ML-DFT (r2SCAN) gives CoNiGaAs (space group Pmn21) a plasma frequency of 3.65 eV.

ML-DFT (r2SCAN) predicts that Co6ScY17La2 (space group Im-3) has a plasma frequency of 1.38 eV.

ML-DFT (r2SCAN) predicts that Cu18Zn3TiDy2 (space group P6_3/mmc) has a plasma frequency of 3.50 eV.

ML-DFT (r2SCAN) predicts that BaCaZnGa2Ag6 (space group P4/mmm) has a plasma frequency of 5.14 eV.

ML-DFT (r2SCAN) gives Zr2NiGe3 (space group Cm) a plasma frequency of 2.67 eV.

ML-DFT (r2SCAN) gives SnAuPt6 (space group P4/mmm) a plasma frequency of 4.94 eV.

ML-DFT (r2SCAN) gives Ni2Zn2As9P3 (space group Cmm2) a plasma frequency of 2.09 eV.

ML-DFT (r2SCAN) gives LaFe4As12 (space group Im-3) a plasma frequency of 1.22 eV.